Predictions of a model fitted to DFT.

| Formula | Space group | Theory | Energy harvesting figure of merit in the optimum orientation [GPa] |
|---|---|---|---|
| AgHgAlTe3 | Cm | ML-r2SCAN+rVV10 and r2SCAN | 0.36 |